Estimates, from a fitted model

# ML-estimated band gap energy [eV]; ML-estimated isotropic shear modulus [GPa]
Rb3VSe4 | 1.83, 6.6
BaTa$_{2}$P$_{2}$O$_{11}$ (R$\bar{3}$m) | 4.01, 55
Cu$_{1.8}$Ag$_{0.2}$O | 2.21, 10.1
Rb$_{4}$CdI$_{6}$ | 4.11, 5.5
K2GeAu2Se4 (P-1) | 2.24, 8.4
Rb2ZnSn3S8 | 2.62, 12.3
CaFe$_{2}$Ge$_{2}$O$_{8}$ | 2.48, 44.8
CaZn2Sb1.98Cr0.02 | 0.23, 19.2
Ce$_{6}$Ta$_{2}$TiO$_{16}$ | 2.56, 63
Eu$_{0.4}$Gd$_{0.6}$H$_{2}$NO$_{5}$ | 3.84, 22.7
CsHo2AsS7 | 2.49, 16.9
Sr$_{3}$In$_{2}$Sn$_{3}$S$_{12}$ | 2.25, 19.8
Sr$_{6}$Ca$_{2}$Sn$_{3}$Pb$_{3}$S$_{17}$ | 2.07, 22.9
Sr$_{3}$GeSb$_{2}$Se$_{7.92}$S$_{0.08}$ | 1.11, 17.5
CsGeAsS$_{5}$ | 2.55, 10.2
Na$_{0.85}$Li$_{0.15}$Si$_{2}$N$_{3}$ (Cmc2$_{1}$) | 5.59, 112